Estimated by a model fitted to DFT

InVO4(001) (Cmcm) grown on CuPN2(110) (I-42d) / ML-predicted r2SCAN+rVV10 / work of separation per unit area 2.2 J/m^2
Pm-3m LaPd3(111) on R-3m B6P(0001) / ML-predicted r2SCAN+rVV10 (remark: this method failed a lab check: work of separation) / work of separation per unit area 3.3 J/m^2
MoO2(10-1) (P21/c) grown on ZnPtF6(01-12) (R-3) / ML-predicted r2SCAN+rVV10 (remark: this method failed a lab check: work of separation) / work of separation per unit area 1.1 J/m^2
LuMg(111) (Pm-3m) grown on BiOF(001) (P4/nmm) / ML-predicted r2SCAN+rVV10 (remark: this method failed a lab check: work of separation) / work of separation per unit area 1.4 J/m^2
Fm-3m Au(111) on Cmcm NiB(010) / ML-predicted r2SCAN+rVV10 / work of separation per unit area 2.3 J/m^2
R-3m Ti5Al2C3(0001) on P63/mmc Tm(0001) / ML-predicted r2SCAN+rVV10 / work of separation per unit area 3.2 J/m^2
Ba(110) bonded to antifluorite-type Na2O(111) / ML-predicted r2SCAN+rVV10 (remark: this method failed a lab check: a work of adhesion's change between two substrates) / interface separation energy 0.4 J/m^2
CaTi2O4(001) (Cmcm) grown on ZnCO3(10-14) (R-3c) / ML-predicted r2SCAN+rVV10 (remark: this method failed a lab check: work of separation) / work of separation per unit area 1.7 J/m^2
Au(111) (Fm-3m) grown on Pd2B(010) (Pnnm) / ML-predicted r2SCAN+rVV10 / work of separation per unit area 2.4 J/m^2
Fd-3m ZrW2(111) on Fm-3m Al(111) / ML-predicted r2SCAN+rVV10 / work of separation per unit area 4.5 J/m^2
Au(111) (Fm-3m) grown on CsF(100) (Fm-3m) / ML-predicted r2SCAN+rVV10 (remark: this method failed a lab check: work of separation) / work of separation per unit area 0.4 J/m^2
HfGeO4(001) (I41/a) grown on ZnO2H2(101) (P212121) / ML-predicted r2SCAN+rVV10 / work of separation per unit area 1.1 J/m^2
Sc2Si2O7(010) (C2/m) grown on RuGa2(001) (Fddd) / ML-predicted r2SCAN+rVV10 / work of separation per unit area 1.1 J/m^2
F-43m InP(100) on I-4 Cu2ZnGeTe4(001) / ML-predicted r2SCAN+rVV10 / work of separation per unit area 1.6 J/m^2
Zn(0001) (P63/mmc) grown on W(110) (Im-3m) / ML-predicted r2SCAN+rVV10 / work of separation per unit area 3.1 J/m^2
P-62m CaAgP(10-10) on F-43m AlAs(111)B / ML-predicted r2SCAN+rVV10 / work of separation per unit area 2 J/m^2